Q: What does ML-r²SCAN give for tetragonal Zn2BeCaGe4As8 (space group No. 82)?
A: The hole polaron mass is 0.31 m_e.

Task: estimate the ML-r²SCAN result for hexagonal Al2Ta3Hf3Sb3O3 (space group No. 176).
Answer: mean sound speed 2.5 km/s

Q: What does ML-r²SCAN+rVV10 give for trigonal AlGeSe3 (space group No. 162)?
A: The vibrational free energy (200 K) is 11 meV/atom.

Q: What does ML-r²SCAN give for tetragonal Pd8MgY2 (space group No. 123)?
A: The permittivity at 633 nm (ε2) is 17.

Task: estimate the ML-r²SCAN+U+rVV10 shifted to the HSE06 gap result for triclinic Mn2Br3F (space group No. 1).
Answer: refractive index at 589 nm 1.9

Q: What does ML-r²SCAN give for orthorhombic NbY3O7 (space group No. 63)?
A: The Poisson ratio is 0.26.

Q: What does ML-r²SCAN give for orthorhombic Al4CoPt3 (space group No. 47)?
A: The sunlight absorbed by an opaque piece is 40 %.

Task: estimate the ML-r²SCAN result for Sc2Ni2Zn (space group C2/c).
Answer: permittivity at 633 nm (ε2) 19